Estimates for ideal, clean interfaces

Q: What does ML-predicted r²SCAN+rVV10 give for the orthorhombic Pd2B (110)/fcc Ag (100) interface?
A: The ideal work of separation (W_sep) is 2.29 J/m².